* amorphous silicon phosphorus zinc tantalum oxide (Si0.42P0.25Zn0.25Ta0.08O1.915): ML-r²SCAN+rVV10 (remark: a learned potential made the glass) volumetric mass density 3.3 g/cm3
* amorphous niobium zirconium lead oxide (Nb0.51Zr0.26Pb0.23O2.025): ML-r²SCAN+rVV10 (remark: a learned potential made the glass) volumetric mass density 5.6 g/cm3
* amorphous HfSiZrON (27.7 at.% Hf, 6.9 at.% Si, 3.8 at.% Zr, 30.8 at.% O and 30.8 at.% N): ML-r²SCAN+rVV10 (remark: a learned potential made the glass) volumetric mass density 8.5 g/cm3
* amorphous hafnium silicon aluminum oxide (Hf0.41Si0.3Al0.29O1.855): ML-r²SCAN+rVV10 (remark: a learned potential made the glass) volumetric mass density 5.6 g/cm3
* amorphous tantalum tungsten tellurium oxide (Ta0.45W0.34Te0.21O2.565): ML-r²SCAN+rVV10 (remark: a learned potential made the glass) volumetric mass density 6.3 g/cm3
* amorphous silicon niobium tungsten oxide (Si0.74Nb0.23W0.03O2.145): ML-r²SCAN+rVV10 (remark: a learned potential made the glass) volumetric mass density 2.8 g/cm3
* amorphous Ti39Zr35Ta26 oxide: ML-r²SCAN+rVV10 (remark: a learned potential made the glass) volumetric mass density 5.7 g/cm3
* amorphous SiAlON (35.6 at.% Si, 1.5 at.% Al, 42.2 at.% O and 20.8 at.% N): ML-r²SCAN+rVV10 (remark: a learned potential made the glass) volumetric mass density 2.6 g/cm3